Estimated by a model fitted to DFT

CsCuO(010) on top of ScAl3C3(0001); ML-estimated r²SCAN+rVV10; work of separation (WoS): 1.94 J m⁻²
Os(0001) on top of FeB-type ZrSi(111); ML-estimated r²SCAN+rVV10 (remark: this method has passed no lab check, and failed one on pairs that react); interfacial cleavage energy: 4.18 J m⁻²
P4/nmm AcOBr(001) on P42/mnm GeO2(100); ML-estimated r²SCAN+rVV10; work of separation (WoS): 0.62 J m⁻²
Fm-3m ErSb(100) on P4132 Nb3Al2C(100); ML-estimated r²SCAN+rVV10; work of separation (WoS): 2.1 J m⁻²
CoAl(110) on top of fluorite-type CdF2(110); ML-estimated r²SCAN+rVV10 (remark: this method failed a lab check: a work of adhesion's change between two substrates); interfacial cleavage energy: 1.31 J m⁻²
Pd3Sn(111) on top of MgTiO3(01-12); ML-estimated r²SCAN+rVV10 (remark: this method failed a lab check: work of separation); work of separation (WoS): 1.03 J m⁻²
VN(100) on top of CrN(100); ML-estimated r²SCAN+rVV10 (remark: this method failed a lab check: work of separation); work of separation (WoS): 3.86 J m⁻²
Pm-3n V3Sn(100) on R-3c IrF3(10-11); ML-estimated r²SCAN+rVV10 (remark: this method failed a lab check: work of separation); work of separation (WoS): 4.24 J m⁻²
I4/mmm VNi3(101) on Cmcm NiB(111); ML-estimated r²SCAN+rVV10; work of separation (WoS): 5.01 J m⁻²
RhTe(10-10) on top of ScAlO3(100); ML-estimated r²SCAN+rVV10 (remark: this method failed a lab check: work of separation); work of separation (WoS): 0.41 J m⁻²
Cu2CdSiSe4(010) on top of YF3(101); ML-estimated r²SCAN+rVV10; work of separation (WoS): 0.34 J m⁻²
PtSn2(110) on top of V3S(110); ML-estimated r²SCAN+rVV10; work of separation (WoS): 2.06 J m⁻²
LaRu2(111) on top of ScPd3(100); ML-estimated r²SCAN+rVV10; work of separation (WoS): 2.95 J m⁻²
Cu3Al(021) on top of YbSi2(11-20); ML-estimated r²SCAN+rVV10; work of separation (WoS): 2 J m⁻²
Ce(001) on top of Ti-terminated aluminium diboride-type TiB2(0001); ML-estimated r²SCAN+rVV10 (remark: this method has passed no lab check, and failed one on pairs that react); interfacial cleavage energy: 3.04 J m⁻²
Im-3m Fe(110) on Fm-3m Rh(100); ML-estimated r²SCAN+rVV10; work of separation (WoS): 5.21 J m⁻²
TiC(100) on top of NaI(100); ML-estimated r²SCAN+rVV10 (remark: this method failed a lab check: work of separation); work of separation (WoS): 0.32 J m⁻²
Sc(0001) on top of MnP-type NiGe(011); ML-estimated r²SCAN+rVV10 (remark: this method has passed no lab check, and failed one on pairs that react); interfacial cleavage energy: 3.73 J m⁻²
Ni(100) on top of In2Ge2O7(110); ML-estimated r²SCAN+rVV10 (remark: this method failed a lab check: work of separation); work of separation (WoS): 1.84 J m⁻²
WTe2(001) on top of PdSi(111); ML-estimated r²SCAN+rVV10; work of separation (WoS): 0.99 J m⁻²
Nb5Ge3(110) on top of Ta2Ni(211); ML-estimated r²SCAN+rVV10; work of separation (WoS): 4.51 J m⁻²
Mg2NF(001) on top of KDyS2(10-14); ML-estimated r²SCAN+rVV10; work of separation (WoS): 1.05 J m⁻²
RuB2(001) on top of Ta2N(10-10); ML-estimated r²SCAN+rVV10; work of separation (WoS): 4.05 J m⁻²
P63/mmc Tm(10-11) on C2/m TaTe2(20-1); ML-estimated r²SCAN+rVV10; work of separation (WoS): 2.22 J m⁻²